Neural-network predictions for possibly hypothetical materials (not calculations)

With ML-r2SCAN, we obtain for Zr2PdCa2 (I4/mmm) an incompressibility of 47.0 GPa. Calculations on Y4Al4Ga4Ni3Pd3 (P4/nmm) with ML-r2SCAN yield a bare plasma frequency ωpl of 3.74 eV. With ML-r2SCAN, we obtain for the (10-1) surface of In2SiO3 (P1) a ΔE_ads(CO) at the r²SCAN level of -0.34 eV. Calculations on Sn₇Te₁₂O₂ (I4̄) with ML-r2SCAN yield an incompressibility of 14.5 GPa. Calculations on a-Ge₄₉As₂₂Te₂₉ with ML-r2SCAN (remark: a learned potential made the glass) yield an ε(0) of 26.3. Calculations on AgAsO3 (P-1) with ML-r2SCAN yield an electronic contribution to the dielectric constant from r2SCAN of 3.82. Calculations on barium-site magnesium in Ba₃GeO₅ (I4/mcm) with ML-HSE06 (remark: further charges may be stable) yield an acceptor level (0/-) above Ev of 3.99 eV. Calculations on I41/amd GdVO4(100) on Pmc21 AlInN2(010) [wurtzite (10-10)] with ML-r²SCAN+rVV10 (remark: this method failed a lab check) yield a W_sep of 1.17 J/m2. With ML-HSEsol, we obtain for MgIn3Si4P8 (P-4) a formation energy per atom of -0.25 eV/atom. Calculations on a (022̄1) slab of InCuSn₄B₂Se₈ (R3) with ML-r²SCAN+rVV10 yield a specific surface energy of 0.33 J/m2. Calculations on a-Si₀.₄₉Ca₀.₃₂Y₀.₁₉O₁.₃₃₇N₀.₁₆₅ with ML-r2SCAN (remark: a learned potential made the glass) yield an energy of formation per atom of -3.05 eV/atom. With ML-r2SCAN, we obtain for the Cu–Sr antisite pair in SrCuP₂O₇ (P2₁/c) (charge: 0) an E_f (close antisite pair) of 2.73 eV. Calculations on Fe₂Pt₂B (P4/mbm) with ML-r2SCAN yield a predicted bandgap of 0.00 eV. Calculations on Gd(CH₃ON)₂(HCO₂)₃ (C2) with ML-r2SCAN yield a predicted bandgap of 4.87 eV. With ML-r²SCAN with HSE06 band edges, we obtain for Si (110) with a ScAl₃ overlayer, with Te segregation (remark: this method failed a lab check) an n-type barrier height of 0.27 eV. Calculations on a Pd (110) (Fm3̄m)/Cu₂SnS₃ (010) (Cc) stack with ML-r²SCAN+rVV10 with HSE06 band edges (remark: this method failed a lab check) yield an n-type barrier height of -0.02 eV.